Machine-learning estimates for known or invented materials.

With ML-r2SCAN with HSE06 band edges, we obtain for the interface between YC$_{2}$ and N-terminated diamond(100) (remark: this method failed a lab check) an electron barrier of 3.35 eV.